Within an ML model of a dielectric-dependent hybrid with spin–orbit coupling, the PbHfO3/PbTiO3 heterojunction on a (001) NdGaO3 substrate (remark: this method failed a lab check) is found to have a barrier height for holes going from PbHfO3 to PbTiO3 of -0.21 eV.

the BaSn0.25Ti0.75O3/KNbO3 heterojunction on a (001) LaAl0.75Sc0.25O3 substrate was studied in an ML model of a dielectric-dependent hybrid with spin–orbit coupling (remark: this method failed a lab check), where its barrier height for holes going from BaSn0.25Ti0.75O3 to KNbO3 equals 0.05 eV.

the β-Al0.25In0.5Ga1.25O3/β-Al0.25Ga1.75O3 heterojunction on a (010) β-InScO3 substrate was studied in an ML model of a dielectric-dependent hybrid with spin–orbit coupling (remark: this method failed a lab check), where its barrier height for holes going from β-Al0.25In0.5Ga1.25O3 to β-Al0.25Ga1.75O3 equals 0.02 eV.

Within an ML model of a dielectric-dependent hybrid with spin–orbit coupling, the Ca0.5Pb0.5Zr0.5Sn0.5O3/La0.5Bi0.5InO3 heterojunction on a (001) SrHf0.5Ti0.5O3 substrate (remark: this method failed a lab check) is found to have a barrier height for holes going from Ca0.5Pb0.5Zr0.5Sn0.5O3 to La0.5Bi0.5InO3 of 0.06 eV.

the Y0.5Bi0.5ScO3/LaAl0.75Y0.25O3 heterojunction on a (001) SrZrO3 substrate was studied in an ML model of a dielectric-dependent hybrid with spin–orbit coupling (remark: this method failed a lab check), where its barrier height for holes going from Y0.5Bi0.5ScO3 to LaAl0.75Y0.25O3 equals 0.63 eV.

Within an ML model of a dielectric-dependent hybrid with spin–orbit coupling, the β-Al1.25Ga0.75O3/β-Al1.25In0.25Ga0.5O3 heterojunction on a (010) β-Al1.5Ga0.5O3 substrate (remark: this method failed a lab check) is found to have a barrier height for holes going from β-Al1.25Ga0.75O3 to β-Al1.25In0.25Ga0.5O3 of 0.05 eV.

Sr0.5Pb0.5TiO3/La0.5Y0.5Al0.25Lu0.75O3 on LaScO3(001) was studied in an ML model of a dielectric-dependent hybrid with spin–orbit coupling (remark: this method failed a lab check), where its barrier height for holes going from Sr0.5Pb0.5TiO3 to La0.5Y0.5Al0.25Lu0.75O3 equals 0.57 eV.

Within an ML model of a dielectric-dependent hybrid with spin–orbit coupling, the β-Al0.5In0.25Ga1.25O3/β-AlGaO3 heterojunction on a (010) β-Al0.75In0.5Ga0.75O3 substrate (remark: this method failed a lab check) is found to have a barrier height for holes going from β-Al0.5In0.25Ga1.25O3 to β-AlGaO3 of 0.09 eV.

Within an ML model of a dielectric-dependent hybrid with spin–orbit coupling, the Sr0.5Pb0.5ZrO3/Ba0.5Ca0.5TiO3 heterojunction on a (001) AgNbO3 substrate (remark: this method failed a lab check) is found to have a barrier height for holes going from Sr0.5Pb0.5ZrO3 to Ba0.5Ca0.5TiO3 of 0.82 eV.

the β-Al1.5In0.5O3/β-Al0.75Ga1.25O3 heterojunction on a (001) β-Al0.5In0.25Ga1.25O3 substrate was studied in an ML model of a dielectric-dependent hybrid with spin–orbit coupling (remark: this method failed a lab check), where its barrier height for holes going from β-Al1.5In0.5O3 to β-Al0.75Ga1.25O3 equals -0.22 eV.

the β-Al1.25In0.5Ga0.25O3/β-Al0.75Ga1.25O3 heterojunction on a (−201) β-Al0.75Ga1.25O3 substrate was studied in an ML model of a dielectric-dependent hybrid with spin–orbit coupling (remark: this method failed a lab check), where its barrier height for holes going from β-Al1.25In0.5Ga0.25O3 to β-Al0.75Ga1.25O3 equals 0.31 eV.

Within an ML model of a dielectric-dependent hybrid with spin–orbit coupling, the Sr0.5Ca0.5SnO3/NaTaO3 heterojunction on a (001) Ba0.5Pb0.5GeO3 substrate (remark: this method failed a lab check) is found to have a barrier height for holes going from Sr0.5Ca0.5SnO3 to NaTaO3 of -0.34 eV.

the KTa0.5Nb0.5O3/Ba0.5Sr0.5TiO3 heterojunction on a (001) KNbO3 substrate was studied in an ML model of a dielectric-dependent hybrid with spin–orbit coupling (remark: this method failed a lab check), where its barrier height for holes going from KTa0.5Nb0.5O3 to Ba0.5Sr0.5TiO3 equals -0.29 eV.

Within an ML model of a dielectric-dependent hybrid with spin–orbit coupling, the NaNbO3/KTa0.75Nb0.25O3 heterojunction on a (001) SrHf0.75Ti0.25O3 substrate (remark: this method failed a lab check) is found to have a barrier height for holes going from NaNbO3 to KTa0.75Nb0.25O3 of 0.15 eV.

Within an ML model of a dielectric-dependent hybrid with spin–orbit coupling, the KTaO3/NaTaO3 heterojunction on a (001) KTaO3 substrate (remark: this method failed a lab check) is found to have a barrier height for holes going from KTaO3 to NaTaO3 of -0.02 eV.

the Na0.5Ag0.5NbO3/SrHfO3 heterojunction on a (001) AgNbO3 substrate was studied in an ML model of a dielectric-dependent hybrid with spin–orbit coupling (remark: this method failed a lab check), where its barrier height for holes going from Na0.5Ag0.5NbO3 to SrHfO3 equals 1.06 eV.

the PbSn0.5Ti0.5O3/AgTa0.25Nb0.75O3 heterojunction on a (001) BaSn0.25Ti0.75O3 substrate was studied in an ML model of a dielectric-dependent hybrid with spin–orbit coupling (remark: this method failed a lab check), where its barrier height for holes going from PbSn0.5Ti0.5O3 to AgTa0.25Nb0.75O3 equals 0.05 eV.

the LaGa0.25Y0.75O3/Ca0.5Pb0.5Zr0.5Hf0.5O3 heterojunction on a (001) BaTiO3 substrate was studied in an ML model of a dielectric-dependent hybrid with spin–orbit coupling (remark: this method failed a lab check), where its barrier height for holes going from LaGa0.25Y0.75O3 to Ca0.5Pb0.5Zr0.5Hf0.5O3 equals -1.01 eV.

Within an ML model of a dielectric-dependent hybrid with spin–orbit coupling, the LaYO3/LaAl0.5Sc0.5O3 heterojunction on a (001) SrTiO3 substrate (remark: this method failed a lab check) is found to have a barrier height for holes going from LaYO3 to LaAl0.5Sc0.5O3 of 0.05 eV.

Within an ML model of a dielectric-dependent hybrid with spin–orbit coupling, PbHfO3/KTaO3 on SrHf0.25Ti0.75O3(001) (remark: this method failed a lab check) is found to have a barrier height for holes going from PbHfO3 to KTaO3 of 1.01 eV.

Within an ML model of a dielectric-dependent hybrid with spin–orbit coupling, the Na0.5Ag0.5Ta0.5Nb0.5O3/AgSbO3 heterojunction on a (001) LaAlO3 substrate (remark: this method failed a lab check) is found to have a barrier height for holes going from Na0.5Ag0.5Ta0.5Nb0.5O3 to AgSbO3 of 0.11 eV.

Within an ML model of a dielectric-dependent hybrid with spin–orbit coupling, β-Al0.75In0.5Ga0.75O3/β-Al0.25In0.25Ga1.5O3 on β-Al0.5In0.25Ga1.25O3(010) (remark: this method failed a lab check) is found to have a barrier height for holes going from β-Al0.75In0.5Ga0.75O3 to β-Al0.25In0.25Ga1.5O3 of 0.02 eV.

Within an ML model of a dielectric-dependent hybrid with spin–orbit coupling, Sr0.5Pb0.5HfO3/PbHfO3 on LaInO3(001) (remark: this method failed a lab check) is found to have a barrier height for holes going from Sr0.5Pb0.5HfO3 to PbHfO3 of -0.01 eV.

the LaScO3/La0.5Bi0.5ScO3 heterojunction on a (001) CaZr0.75Ti0.25O3 substrate was studied in an ML model of a dielectric-dependent hybrid with spin–orbit coupling (remark: this method failed a lab check), where its barrier height for holes going from LaScO3 to La0.5Bi0.5ScO3 equals -0.84 eV.

Within an ML model of a dielectric-dependent hybrid with spin–orbit coupling, the AgTa0.75Nb0.25O3/BiAl0.5Y0.5O3 heterojunction on a (001) Ba0.5Sr0.5TiO3 substrate (remark: this method failed a lab check) is found to have a barrier height for holes going from AgTa0.75Nb0.25O3 to BiAl0.5Y0.5O3 of 0.09 eV.

Within an ML model of a dielectric-dependent hybrid with spin–orbit coupling, the K0.5Na0.5SbO3/SrTiO3 heterojunction on a (001) Ba0.5Pb0.5HfO3 substrate (remark: this method failed a lab check) is found to have a barrier height for holes going from K0.5Na0.5SbO3 to SrTiO3 of -0.59 eV.

PbGeO3/SrHf0.5Ti0.5O3 on K0.5Ag0.5NbO3(001) was studied in an ML model of a dielectric-dependent hybrid with spin–orbit coupling (remark: this method failed a lab check), where its barrier height for holes going from PbGeO3 to SrHf0.5Ti0.5O3 equals 0.92 eV.

the KNb0.75Sb0.25O3/Y0.5Bi0.5GaO3 heterojunction on a (001) K0.5Ag0.5NbO3 substrate was studied in an ML model of a dielectric-dependent hybrid with spin–orbit coupling (remark: this method failed a lab check), where its barrier height for holes going from KNb0.75Sb0.25O3 to Y0.5Bi0.5GaO3 equals -1.06 eV.

Within an ML model of a dielectric-dependent hybrid with spin–orbit coupling, Ba0.5Pb0.5SnO3/PbSnO3 on PbSnO3(001) (remark: this method failed a lab check) is found to have a barrier height for holes going from Ba0.5Pb0.5SnO3 to PbSnO3 of -0.52 eV.

Within an ML model of a dielectric-dependent hybrid with spin–orbit coupling, the β-Al1.5In0.5O3/β-Al1.25In0.25Ga0.5O3 heterojunction on a (−201) β-Ga2O3 substrate (remark: this method failed a lab check) is found to have a barrier height for holes going from β-Al1.5In0.5O3 to β-Al1.25In0.25Ga0.5O3 of 0.08 eV.

the Ba0.5Sr0.5Sn0.5Ti0.5O3/SrSnO3 heterojunction on a (001) LaScO3 substrate was studied in an ML model of a dielectric-dependent hybrid with spin–orbit coupling (remark: this method failed a lab check), where its barrier height for holes going from Ba0.5Sr0.5Sn0.5Ti0.5O3 to SrSnO3 equals 0.41 eV.

Within an ML model of a dielectric-dependent hybrid with spin–orbit coupling, β-AlIn0.25Ga0.75O3/β-Sc2O3 on β-Al1.25In0.5Ga0.25O3(010) (remark: this method failed a lab check) is found to have a barrier height for holes going from β-AlIn0.25Ga0.75O3 to β-Sc2O3 of -0.16 eV.